Estimates for ideal, clean interfaces

ML-predicted r2SCAN+rVV10 gives P-6m2 NbN(10-10) on Pm-3m PdCu3(110) a work of separation of 2.1 J m-2. ML-predicted r2SCAN+rVV10 predicts that trigonal tantalum hemicarbide (0001) on top of cubic HoTl(110) has a work of separation of 3.27 J m-2. ML-predicted r2SCAN+rVV10 predicts that sodium fluoride (110) with an iridium(001) overlayer (remark: this method failed a lab check: a work of adhesion's change between two substrates) has a work of separation of 0.72 J m-2. ML-predicted r2SCAN+rVV10 gives cubic rubidium hexachloroplatinate (110) on top of cubic antiperovskite Ca3PN(110) a work of separation of 1.4 J m-2. ML-predicted r2SCAN+rVV10 predicts that Fm-3m YP(100) on Pm-3m PdCu3(100) has a work of separation of 2.22 J m-2. ML-predicted r2SCAN+rVV10 gives hexagonal Zr5Si3(10-10) on top of tetragonal CoPt(100) a work of separation of 4.67 J m-2. ML-predicted r2SCAN+rVV10 gives cubic TbHg(111) on top of CsCl-type HoMg(100) a work of separation of 2.22 J m-2. ML-predicted r2SCAN+rVV10 gives polar orthorhombic zirconia(100) on top of cubic lanthanum nitride (100) a work of separation of 1.94 J m-2. ML-predicted r2SCAN+rVV10 gives monoclinic hafnium tritelluride (001) on top of cubic ScPt(111) a work of separation of 1.51 J m-2. ML-predicted r2SCAN+rVV10 gives CsCl-type YAg(110) on top of rhombohedral RbTbS2(10-14) (remark: this method failed a lab check: work of separation) a work of separation of 1.19 J m-2. ML-predicted r2SCAN+rVV10 predicts that Fm-3m Pt(111) on Im-3m Nb(111) has a work of separation of 5.41 J m-2. ML-predicted r2SCAN+rVV10 predicts that trigonal tellurium(10-10) on top of orthorhombic copper antimony disulfide (100) has a work of separation of 0.28 J m-2. ML-predicted r2SCAN+rVV10 predicts that R-3m MoB2(10-14) on Fm-3m GeTe(100) (remark: this method failed a lab check: work of separation) has a work of separation of 1.68 J m-2. ML-predicted r2SCAN+rVV10 predicts that fcc copper(100) on top of cubic cadmium fluoride (111) (remark: this method failed a lab check: work of separation) has a work of separation of 0.83 J m-2. ML-predicted r2SCAN+rVV10 predicts that Fm-3m Pd(100) on Pm-3m TiRe(100) has a work of separation of 5.03 J m-2. ML-predicted r2SCAN+rVV10 gives monoclinic tantalum diantimonide (10-1) on top of α-Ti3SiC2(0001) a work of separation of 2.83 J m-2.